Please note that all values here are machine-learned estimates of the indicated method's results, not actual calculations or measurements. Some random noise has been added.

For Ni on a host lattice site paired with substitutional Y at nearest-neighbour distance in Ge (Fd-3m), we find the ML-HSE06 binding energy (drop in energy from two distant neutral defects to one neutral pair) to be 1.77 eV.
Next is the first-neighbour pair formed by one Pt atom in an interstitial position and a single La atom replacing In in InP (F-43m), where ML-HSE06 puts the complex binding energy (sum of the two neutral formation energies minus that of the neutral pair) at about 0.8 eV.
For the interstitial trapping energy (energy before capture minus energy after, neutral charge states throughout) for germanium containing Ti at an interstitial site attached to a complex of one vacancy and two S on adjoining lattice sites, the ML-HSE06 value is 2.7 eV.
For the Ir(111)/Ti-ended Mn5Si3-type Ti5Si3(10-11) stack with 9.0 F atoms per square nanometre between the layers (remark: not checked against measurements), the ML-r2SCAN relaxed film-substrate work of separation is about 1.4 J/m2.
